At the ML-r2SCAN level, Si0.56Y0.39Al0.05O1.083N0.464 glass (remark: a learned potential made the glass) shows a form. energy of -2.68 eV atom⁻¹.
At the ML-r2SCAN level, Ba5Nb4O15 (P-3m1) shows a bulk modulus of 118 GPa.
At the ML-r2SCAN level, Ca5Al6V4O24 (I4122) shows an E_f of -3.14 eV atom⁻¹.
At the ML-r2SCAN level, Co3Ti3SrO10 (P2_1/c, no. 14) shows a bulk modulus of 160 GPa.
According to ML-r2SCAN+rVV10 with HSE06 band edges, NiSi2(110)/ML h-BN (remark: this method failed a lab check) has an n-type SBH of 3.38 eV.
At the ML-r2SCAN level, a neutral germanium vacancy defect in Hf3Ge2 (P4/mbm, no. 127) (Ge-rich conditions) shows an E_f of 3.34 eV.
At the ML-HSE06 with spin–orbit coupling level, the ZnxCd1−xSe (x = 0.1875)–Zn0.1875Cd0.8125Se0.375Te0.625 heterointerface on In0.9375Al0.0625As(001) (remark: this method failed a lab check) shows a conduction band offset Ec(Zn0.1875Cd0.8125Se0.375Te0.625) − Ec(Zn0.1875Cd0.8125Se) of 0.36 eV.
According to ML-r2SCAN, the (11-20) surface of NaBa3Os2O9 (P63/mmc) has an E_surf of 0.73 J/m².
According to ML-HSE06, Zn2SrP2 (P-3m1, no. 164) has an optical permittivity ε_opt of 9.1.
At the ML-r2SCAN+rVV10 with HSE06 band edges level, Ga(010) on top of cubic perovskite-type KTaO3(110) shows an n-type SBH of -0.42 eV.
At the ML-r2SCAN+rVV10 level, CuZn(110) on top of orthorhombic perovskite-type SrHfO3(001) (remark: this method failed a lab check) shows an ideal work of separation of 1.12 J/m².
According to ML-r2SCAN+rVV10, 25.8Al2O3-49.1ZrO2-25.2HfO2 glass (mol%) (remark: a learned potential made the glass) has a mass density (ρ) of 5.63 g/cm3.
At the ML-HSE06 with spin–orbit coupling level, GaSb/In0.125Ga0.875Sb on InAs(110) (remark: this method failed a lab check) shows a conduction band offset Ec(In0.125Ga0.875Sb) − Ec(GaSb) of -0.07 eV.
At the ML-r2SCAN level, Y2Sc2Te3Se2S2 (P2/m) (at 300 K) shows a lattice thermal conductivity κ_pure of isotopically pure material of 2.60 W/mK.
According to ML-r2SCAN, the Ta3B4/Ge(110) interface has a specific interfacial energy of 1.61 J/m².
According to ML-r2SCAN+rVV10, 52.6ZnO-27.4GeO2-14.7ZrO2-5.3Al2O3 glass (mol%) (remark: a learned potential made the glass) has an E-modulus of 97 GPa.
According to ML-HSE06, the CrAs2F12 (213) surface (P-1, no. 2) (from the bulk band edges) has an ionization potential (IP) of 9.15 eV.
According to ML-r2SCAN with hybrid band edges, the interface between Ba0.8Zr0.2O1.2 and 4H-SiC (remark: a learned potential made the glass; this method failed a lab check) has a conduction-edge offset (Ba0.8Zr0.2O1.2 relative to 4H-SiC) of -0.23 eV.
According to ML-r2SCAN+rVV10, amorphous La70Ga15Zn15 oxide (remark: a learned potential made the glass) has a mass density (ρ) of 6.06 g/cm3.
According to ML-r2SCAN, a largely disordered Au3Ca gate on HfO2, with 4.5 O/nm² at the interface (remark: a learned potential made the glass) has an unrelaxed W_sep of 3.18 J/m².
At the ML model of a dielectric-dependent hybrid with spin–orbit coupling level, the LaAlxY1−xO3 (x = 0.25)–PbZrO3 heterointerface on NdScO3(001) (remark: this method failed a lab check) shows a conduction band offset Ec(PbZrO3) − Ec(LaAl0.25Y0.75O3) of -2.67 eV.
According to ML-r2SCAN, Ga-doped Ti at 550 K has a free energy of solute segregation to grain boundaries of -0.24 eV.
At the ML-r2SCAN+U and HSE06 level, FeYO5P (P2_1/c, no. 14) shows an optical permittivity ε_opt of 3.18.
At the ML-r2SCAN+rVV10 level, the LiCl(100)/CaGa4O7(110) interface (remark: this method failed a lab check) shows an ideal work of separation of 0.86 J/m².